Learned estimates of DFT results for possibly hypothetical materials (not calculations)

[ML-r²SCAN with HSE06's shift] amorphous 66ZrO2–29SiO2–5HfO2 (mol%) (remark: a learned potential made the glass; this method failed a lab check): estimated band gap energy by the Tauc method = 5.3 eV
[ML-r²SCAN with HSE06's shift] amorphous 31.2Ta2O5–43.8HfO2–14.1Al2O3–10.9Nb2O5 (mol%) (remark: a learned potential made the glass; this method failed a lab check): estimated band gap energy by the Tauc method = 4.5 eV
[ML-r²SCAN with HSE06's shift] a-As24Ge12Ga9Se55 (remark: a learned potential made the glass; this method failed a lab check): estimated band gap energy by the Tauc method = 1.5 eV
[ML-r²SCAN with HSE06's shift] amorphous 46TeO2–32ZrO2–22HfO2 (mol%) (remark: a learned potential made the glass; this method failed a lab check): estimated band gap energy by the Tauc method = 3.9 eV
[ML-r²SCAN with HSE06's shift] amorphous Ge21Se60Te19 (remark: a learned potential made the glass; this method failed a lab check): estimated band gap energy by the Tauc method = 1.3 eV
[ML-r²SCAN with HSE06's shift] a-P0.81Hf0.19O1.575N0.553 (remark: a learned potential made the glass; this method failed a lab check): estimated band gap energy by the Tauc method = 5.0 eV
[ML-r²SCAN with HSE06's shift] amorphous 76P2O5–24Nb2O5 (mol%) (remark: a learned potential made the glass; this method failed a lab check): estimated band gap energy by the Tauc method = 4.3 eV
[ML-r²SCAN with HSE06's shift] a-As22Se53Te25 (remark: a learned potential made the glass; this method failed a lab check): estimated band gap energy by the Tauc method = 1.1 eV
[ML-r²SCAN with HSE06's shift] amorphous Te51Pb27Nb22 oxide (remark: a learned potential made the glass; this method failed a lab check): estimated band gap energy by the Tauc method = 3.6 eV
[ML-r²SCAN with HSE06's shift] amorphous 50.4Al2O3–40.6GeO2–9BaO (mol%) (remark: a learned potential made the glass; this method failed a lab check): estimated band gap energy by the Tauc method = 4.8 eV
[ML-r²SCAN with HSE06's shift] amorphous Ga29Ti27Te25Si19 oxide (remark: a learned potential made the glass; this method failed a lab check): estimated band gap energy by the Tauc method = 4.0 eV
[ML-r²SCAN with HSE06's shift] amorphous 46Ta2O5–49.6TiO2–4.4HfO2 (mol%) (remark: a learned potential made the glass; this method failed a lab check): estimated band gap energy by the Tauc method = 4.3 eV
[ML-r²SCAN with HSE06's shift] amorphous Si67Na15K13Zn5 oxide (remark: a learned potential made the glass; this method failed a lab check): estimated band gap energy by the Tauc method = 5.7 eV
[ML-r²SCAN with HSE06's shift] amorphous Co47Ti28Al19Zr6 oxide (remark: a learned potential made the glass; this method failed a lab check): estimated band gap energy by the Tauc method = 4.0 eV
[ML-r²SCAN with HSE06's shift] a-As26Sb14Se60 (remark: a learned potential made the glass; this method failed a lab check): estimated band gap energy by the Tauc method = 1.5 eV
[ML-r²SCAN with HSE06's shift] a-Ti26S50Te24 (remark: a learned potential made the glass; this method failed a lab check): estimated band gap energy by the Tauc method = 1.3 eV
[ML-r²SCAN with HSE06's shift] amorphous 34.2La2O3–32.2PbO–18.8HfO2–14.8ZrO2 (mol%) (remark: a learned potential made the glass; this method failed a lab check): estimated band gap energy by the Tauc method = 3.4 eV
[ML-r²SCAN with HSE06's shift] amorphous 69.5Ta2O5–18.6SiO2–11.9TiO2 (mol%) (remark: a learned potential made the glass; this method failed a lab check): estimated band gap energy by the Tauc method = 4.6 eV
[ML-r²SCAN with HSE06's shift] amorphous 63.5HfO2–16.7TiO2–15.6ZrO2–4.2Al2O3 (mol%) (remark: a learned potential made the glass; this method failed a lab check): estimated band gap energy by the Tauc method = 4.4 eV
[ML-r²SCAN with HSE06's shift] amorphous 51.9ZrO2–23.7Nb2O5–13.3La2O3–11.1Bi2O3 (mol%) (remark: a learned potential made the glass; this method failed a lab check): estimated band gap energy by the Tauc method = 4.1 eV
[ML-r²SCAN with HSE06's shift] amorphous 67.7TiO2–29.7ZrO2–2.6Nb2O5 (mol%) (remark: a learned potential made the glass; this method failed a lab check): estimated band gap energy by the Tauc method = 4.1 eV
[ML-r²SCAN with HSE06's shift] amorphous 73BaO–27GeO2 (mol%) (remark: a learned potential made the glass; this method failed a lab check): estimated band gap energy by the Tauc method = 4.3 eV
[ML-r²SCAN with HSE06's shift] amorphous As31Ti2In3Se64 (remark: a learned potential made the glass; this method failed a lab check): estimated band gap energy by the Tauc method = 1.5 eV
[ML-r²SCAN with HSE06's shift] amorphous 40.7CaO–39.5SiO2–19.8B2O3 (mol%) (remark: a learned potential made the glass; this method failed a lab check): estimated band gap energy by the Tauc method = 6.7 eV
[ML-r²SCAN with HSE06's shift] amorphous Si65Mo29B6 oxide (remark: a learned potential made the glass; this method failed a lab check): estimated band gap energy by the Tauc method = 4.4 eV
[ML-r²SCAN with HSE06's shift] amorphous Ge51Ti36Se13 (remark: a learned potential made the glass; this method failed a lab check): estimated band gap energy by the Tauc method = 1.9 eV
[ML-r²SCAN with HSE06's shift] amorphous Hf74Y15Zr11 oxynitride with 51% N (remark: a learned potential made the glass; this method failed a lab check): estimated band gap energy by the Tauc method = 3.2 eV
[ML-r²SCAN with HSE06's shift] a-Si0.55B0.33Na0.12O1.224N0.287 (remark: a learned potential made the glass; this method failed a lab check): estimated band gap energy by the Tauc method = 5.8 eV
[ML-r²SCAN with HSE06's shift] a-Sb47As43Te10 (remark: a learned potential made the glass; this method failed a lab check): estimated band gap energy by the Tauc method = 0.3 eV
[ML-r²SCAN with HSE06's shift] a-Ge18As25Sb5Te52 (remark: a learned potential made the glass; this method failed a lab check): estimated band gap energy by the Tauc method = 0.6 eV
[ML-r²SCAN with HSE06's shift] amorphous Mg82Fe18 oxide (remark: a learned potential made the glass; this method failed a lab check): estimated band gap energy by the Tauc method = 4.0 eV
[ML-r²SCAN with HSE06's shift] a-Si11Se46Te43 (remark: a learned potential made the glass; this method failed a lab check): estimated band gap energy by the Tauc method = 0.9 eV